compound & symmetry & method & K$_{0}$ [GPa] \\
\hline
HfPd$_{2}$Bi intermetallic & P4/mmm & ML-DFT (r2SCAN) & 111 \\
Sr3Rh3TlGeN2 & R-3m & ML-r²SCAN+rVV10 & 93 \\
Bi3Ga4S4 & P312 & ML-DFT (r2SCAN) & 25.3 \\
Mg12Ga15Co4Rh5 & P-43m & ML-DFT (r2SCAN) & 95 \\
barium tin nitride BaSn$_{4}$N$_{6}$ & Cmcm & ML-DFT (r2SCAN) & 153 \\
Ni4RhPt4 & I4/mmm & ML-DFT (r2SCAN) & 234 \\
yttrium cobalt boride YCo$_{12}$B$_{6}$ & R$\bar{3}$m & ML-DFT (r2SCAN) & 221 \\
potassium neptunium silver oxide KNp$_{2}$AgO$_{7}$ & P31m & ML-DFT (r2SCAN) & 73 \\
niobium vanadium boride NbV$_{5}$B$_{8}$ & P$\bar{4}$m2 & ML-DFT (r2SCAN) & 292 \\
Sc$_{5}$SnRh$_{2}$ intermetallic & I4/mcm & ML-DFT (r2SCAN) & 87 \\
Ta$_{6}$As$_{3}$O & R3 & ML-DFT (r2SCAN) & 203 \\
Er$_{2}$Fe$_{2}$Al intermetallic & Immm & ML-DFT (r2SCAN) & 80 \\